# Properties predicted by machine learning (not simulated directly)

Q: What does ML-r²SCAN+rVV10 give for NbNi3P3 in Pbam?
A: The free-carrier plasma frequency is 3.02 eV.

Q: What does ML-r²SCAN with HSE06 band edges give for O on Zn's site in Mg4Zn3Cd2S8O in Cm (remark: further charges may be stable)?
A: The (0/+) charge transition level above the VBM is 0.82 eV.

Q: What does ML-RPBE give for the (001) surface of Zr8La5O4 in Immm?
A: The ΔE_H (RPBE) is -0.68 eV.

Task: estimate the ML-r²SCAN+rVV10 with HSE06 band edges result for Fm-3m NdS(100) on P42/mnm ZnF2(110) (remark: this method failed a lab check; 4f levels left out).
Answer: φBn 0.36 eV

Q: What does ML-r²SCAN with HSE06 band edges give for a F-on-O substitution (F_O) in In7TaZrO8 in F-43m (in the growth that favours it most) (remark: further charges may be stable)?
A: The formation energy with the Fermi level at midgap is 0.45 eV.

Q: What does ML-HSE06 give for Fr2Zn2(SeO4)3 in P213?
A: The total (electronic + ionic) dielectric constant is 8.2.

Q: What does ML-r²SCAN+rVV10 give for the Ba3Zr4CoO2(221) surface in Pm-3m?
A: The E_vac − EF is 2.50 eV.

Task: estimate the ML-r²SCAN+rVV10 with HSE06 band edges result for monolayer GeS on Zn(10-10) (remark: this method failed a lab check).
Answer: φBn 0.94 eV

Q: What does ML-r²SCAN give for Y2In on ZnSe(110)?
A: The interfacial energy per unit area (γ_int) is -2.10 J m-2.

Task: estimate the ML-r²SCAN result for La2MgCu3P4 in P-4m2.
Answer: G-modulus 45.2 GPa

Q: What does an ML model of a dielectric-dependent hybrid + spin-orbit coupling give for K0.5Na0.5NbO3/LaAl0.75Y0.25O3 on KTa0.25Sb0.75O3(001) (remark: this method failed a lab check)?
A: The VBO (K0.5Na0.5NbO3 relative to LaAl0.75Y0.25O3) is 0.07 eV.

Q: What does ML-r²SCAN give for Hf5SiC2 in Immm?
A: The G-modulus is 92 GPa.

Task: estimate the ML-r²SCAN result for KBa3Sr4Ir4Ta4O24 in P-43m.
Answer: estimated energy band gap 0.00 eV

Task: estimate the ML-r²SCAN+rVV10 with HSE06 band edges result for Zn2V2O7(110) deposited on InP(110).
Answer: VBO (Zn2V2O7 relative to InP) -2.37 eV

Q: What does ML-DD-RSH-CAM give for a Ge-on-In substitution (Ge_In) in ordered AgIn0.5Al0.5O2 in P-3m1 (remark: further charges may be stable)?
A: The (0/+) charge transition level above the VBM is 2.68 eV.

Q: What does ML-HSE06+D3 give for YBiO3 in Pnma?
A: The E_form is -2.45 eV per atom.

Task: estimate the ML-r²SCAN+rVV10 result for amorphous P89N11 (at.%, mass density 2.463 g cm⁻³) (remark: a learned potential made the glass).
Answer: energy of formation 0.09 eV per atom

Q: What does ML-r²SCAN give for RaH2TeO2F4 in Cc?
A: The electronic contribution to the dielectric constant is 2.72.

Q: What does ML-r²SCAN+rVV10 give for Pnma HfSi(110) on Fm-3m CoSi2(111) (remark: this method failed a lab check)?
A: The interfacial work of separation is 2.82 J m-2.

Q: What does ML-r²SCAN+rVV10 give for the K3Tl3CdF8(10-110) surface in R-3m?
A: The surface energy γ is 0.30 J m-2.

Q: What does ML-r²SCAN+rVV10 give for the P2O5(100)/TiIr3(110) interface, fit 3 (remark: this method failed a lab check)?
A: The interfacial work of separation is 0.69 J m-2.

Task: estimate the ML-r²SCAN+rVV10 result for the V(100)/BaMg2Sb2(10-11) interface (remark: this method failed a lab check).
Answer: interfacial work of separation 1.52 J m-2

Task: estimate the ML-r²SCAN+rVV10 result for the Sn(101)/MgGeO3(110) interface (remark: this method failed a lab check).
Answer: interfacial work of separation 0.48 J m-2

Q: What does ML-r²SCAN give for amorphous (ZrO2)0.387(ZnO)0.346(TeO2)0.22(La2O3)0.047 (remark: a learned potential made the glass)?
A: The static dielectric constant is 19.2.

Task: estimate the ML-r²SCAN result for the MoFeRh6(312) surface in P4/mmm.
Answer: surface energy γ 2.61 J m-2

Q: What does ML-r²SCAN give for CsAl(CO3)(OH)2 in Cmcm?
A: The effective mass of electrons is 0.55 m₀.

Task: estimate the ML-r²SCAN with HSE06 band edges result for a Li vacancy defect (Vac_Li) in LiY2CuSe4 in Pmn21 (remark: further charges may be stable).
Answer: (−/0) charge transition level above the VBM 0.13 eV

Task: estimate the ML model of the study of a defect (r²SCAN, against HSE06's band edges) result for an interstitial Ag atom (Ag_i) in ordered Ta0.5Nb0.5O2 in C2/m (remark: further charges may be stable).
Answer: defect formation enthalpy at mid-gap EF under the growth conditions most favourable to the defect 1.78 eV

Task: estimate the ML-r²SCAN result for Sr6Hf3ZrO14 in C2.
Answer: effective mass of electrons 0.71 m₀

Q: What does ML-r²SCAN+rVV10 give for TiTe2 in P-3m1?
A: The free-carrier plasma frequency is 2.75 eV.

Task: estimate the ML-r²SCAN result for NaIn(BF4)2 in C2 (at 300 K).
Answer: kL (no isotope scattering) 0.53 W/m-K

Task: estimate the ML model of a dielectric-dependent hybrid + spin-orbit coupling result for a LaSc0.25Ga0.75O3/KNbO3 heterostructure, (001) orientation, at the in-plane lattice constant of SrTiO3 (remark: this method failed a lab check).
Answer: VBO (LaGa0.75Sc0.25O3 relative to KNbO3) -0.03 eV